Estimates, from a fitted model

# ML-estimated lattice constant a [ångströms]; ML-estimated bulk modulus [GPa]; ML-estimated enthalpy of formation from the elements [eV/atom]; ML-estimated total thermal conductivity [W m⁻¹ K⁻¹]; ML-estimated volume per atom [Å³/atom]
cubic Ca2C (Fm-3m) = 6.4, 55, -0.15, 6.6, 22.0
cubic RbLi2BiF6 (Fm-3m) = 6.6, 41.6, -2.77, 0.91, 13.75
cubic Pr3InO0.261S0.609 (Pm-3m) = 5.26, 62, -1.18, 13.3, 27.7
trigonal Rb2IrC2 (P-3m1) = 5.64, 37.2, 0.02, 2.57, 25.9
rhombohedral BaVCo2PO8 (R-3) = 5.50, 67, -2.38, 2.29, 12.42
GaSeH (F-43m) = 5.52, 22.0, -0.37, 3.56, 20.2
cubic Pt0.6Ag0.4 (Fm-3m) = 3.63, 205, 0.00, 78, 15.57
LuClSe (R-3m) = 4.06, 31.1, -2.25, 3.77, 27.0
Sr3Pd4Pb13 (Pm-3n) = 8.5, 52, -0.38, 14.4, 26.5
Sc2AuIr5B2 (P4/mbm) = 9.5, 260, -0.67, 17.3, 13.62
tetragonal CuSrN2 (I41/amd) = 4.60, 83, -0.32, 4.29, 14.95
cubic CsTi1.84Fe0.16S4 (Fd-3m) = 12.6, 42.4, -1.53, 0.80, 23.9
hexagonal SmCu0.32In1.68 (P63/mmc) = 7.5, 65, -0.57, 15.1, 24.6
hexagonal La0.3Tb0.7 (P63/mmc) = 4.06, 35.4, -0.05, 7.5, 33.3
tetragonal TiGeTe (I4/mmm) = 3.58, 43.6, -0.64, 13.9, 20.1
cubic Cs2AgMoF6 (Fm-3m) = 9.2, 38.8, -2.59, 0.97, 18.41
hexagonal NaLaCl4 (P-6) = 8.0, 32.1, -2.57, 1.28, 26.0
cubic SrLi2Pb (Fm-3m) = 7.4, 29.9, -0.49, 1.38, 24.0
cubic Eu3Co3Bi4 (I-43d) = 8.0, 51, -0.50, 1.56, 24.9
tetragonal Ir5Si4 (I41/a) = 6.4, 246, -0.60, 20.5, 13.80
cubic TmP (Fm-3m) = 5.59, 99, -1.73, 9.6, 21.8
Zn0.86Mn0.14Se (F-43m) = 6.6, 63, -0.85, 3.97, 23.0
Pr2Si1.6Al0.5O4.4N3.5 (P-421m) = 8.6, 122, -2.41, 3.08, 13.58
tetragonal Ga2SRh2 (P4/nmm) = 4.33, 132, -0.65, 11.1, 15.51